Estimated by a model fitted to DFT

crystal  functional  remark  work of separation [J/m²]
Fm$\bar{3}$m Al(110)/F$\bar{4}$3m CuCl(110) junction  estimated r²SCAN+rVV10  this method failed a lab check: work of separation  1.29